ML estimates for real and hypothetical materials (not simulated directly).

Within ML-r²SCAN, Y2Cu5Rh12Au5 (P4/mmm) is found to have an imaginary part of the dielectric constant due to interband transitions at 1.25 eV of 39.1.